Learned estimates of DFT results for materials that may not exist (not simulated directly)

ML-r²SCAN+rVV10 run on I4/mcm Hf2Si(001) on Fm-3m PbSe(100) (remark: this method failed a lab check) finished: interface separation energy = 2.7 J m⁻²
ML-r²SCAN with HSE06 band edges run on BaZnF4 (barium zinc fluoride) in #36, Pd_Zn (remark: further charges may be stable) finished: (0/-) level relative to the valence band maximum = 5.5 eV
ML-r²SCAN+rVV10 run on P4/nmm SrHCl(001) on Pnma La2TiO5(001) (remark: this method failed a lab check) finished: interface separation energy = 0.6 J m⁻²
ML-HSE06 run on SrMoO4 in I41/a, N on O's site (remark: further charges may be stable) finished: (+/0) level relative to the valence band maximum = 2.0 eV
ML-r²SCAN run on Cs3Bi2(NO3)3F6 in C2/c, (100) surface, from the bulk band edges finished: VBM depth below vacuum = 6.5 eV
ML-HSE06 run on Ba4Nb3VRu12 in Im-3m finished: predicted bandgap = 0.0 eV
ML-r²SCAN+U+rVV10 run on BaCr2Si2O7 in Pnma finished: hole effective mass = 19 m0
ML-r²SCAN+rVV10 run on LaIBr2 in #12 finished: hole effective mass = 1.9 m0
ML-r²SCAN run on Au6Zn2Si in Imm2 finished: bulk modulus K = 125 GPa
ML-r²SCAN+rVV10 run on La2LuScGe2 in #174 finished: bulk modulus K = 64 GPa
ML-r²SCAN run on amorphous SiO2/HfO2 gate stack with 3.6×10¹⁴ cations/cm² in its 50% Mg–50% V oxide dipole layer (remark: a learned potential made the glass; this method failed a lab check; the HfO2 is largely crystalline) finished: ΔVt = -0.20 V
ML-r²SCAN run on W3Cu on a-HfO2, interfacial oxygen 4.5 nm⁻² (remark: a learned potential made the glass) finished: unrelaxed Wad = 3.1 J m⁻²
ML-r²SCAN run on TaV on a-HfO2, interfacial oxygen 7 nm⁻² (remark: a learned potential made the glass; this method failed a lab check) finished: Φm,eff = 4.1 eV
ML-r²SCAN run on V2Ga2Ir3Rh in #6, Va_V[0], under vanadium-rich conditions finished: formation enthalpy = 1.8 eV
ML-r²SCAN with HSE06 band edges run on Cu3Se2/ZnO (10-10) interface (remark: this method failed a lab check) finished: φBn = 0.5 eV
ML-r²SCAN run on V2Au3Pt in #191 finished: intraband plasma frequency = 2.9 eV
ML-r²SCAN+D3 run on amorphous Ge33Sb24S34Se9 (remark: a learned potential made the glass) finished: predicted band gap excluding tail states = 1.3 eV
ML-r²SCAN+rVV10 run on CaMg3Sn8As8 in #156, Va_As[0], under arsenic-rich conditions finished: formation enthalpy = 1.8 eV
ML-r²SCAN+rVV10 run on CoAl (110) coating on TiO2 (100) (rutile structure) (remark: this method failed a lab check) finished: work of interfacial separation per unit area = 1.1 J m⁻²
ML-r²SCAN run on Zr6TiZn5(021) surface in #65 finished: surface formation energy = 1.9 J m⁻²
ML-HSE06 run on RaTiTeO6 in #163, Ti_Te (remark: further charges may be stable) finished: (0/-) level relative to the valence band maximum = 1.3 eV
ML-r²SCAN run on Ta2V3Ge in #166 finished: intraband plasma frequency = 3.6 eV
ML-r²SCAN run on VGa2Pd2Rh in #47 finished: intraband plasma frequency = 3.0 eV
ML-r²SCAN+rVV10 with HSE06 band edges run on F-43m AlSb(110) on Pbam Bi2Al4O9(010) finished: Ev(AlSb) - Ev(Bi2Al4O9) = 2.6 eV
ML-HSE06 with spin–orbit coupling run on InxAl1−xAs (x = 0.5625)/InSb heterojunction (substrate: GaSb(110)) (remark: this method failed a lab check) finished: Ec(InSb) - Ec(In0.5625Al0.4375As) = 0.4 eV
ML-HSE06 run on AgMgPd22O47 in #8 finished: predicted bandgap = 0.3 eV
ML-HSE06 with spin–orbit coupling run on Si0.75Ge0.25/AlAs0.6875P0.3125 on Si0.75Ge0.25(110) (remark: this method failed a lab check) finished: Ev(Si0.75Ge0.25) - Ev(AlAs0.6875P0.3125) = 0.5 eV
an ML model of a dielectric-dependent hybrid with spin–orbit coupling run on Ba0.5Ca0.5HfO3/KTa0.75Nb0.25O3 on La0.5Bi0.5ScO3(001) (remark: this method failed a lab check) finished: Ec(KTa0.75Nb0.25O3) - Ec(Ba0.5Ca0.5HfO3) = -2.3 eV
ML-r²SCAN+rVV10 with HSE06 band edges run on In(101) on PbO(001) (litharge structure) finished: φBn = 0.7 eV
an ML model of the study of adsorption in HSE06+D4 (starting from r²SCAN's structures) run on TiMoIr2(110) surface in #63 finished: adsorption energy ΔE_N calculated with HSE06+D4 = -1.5 eV
ML-r²SCAN run on PdTe2/CdTe (001) interface finished: interfacial energy σ = 0.6 J m⁻²
ML-r²SCAN run on crystalline W3Ag on a-ZrO2 (remark: a learned potential made the glass; this method failed a lab check) finished: Φm,eff = 3.9 eV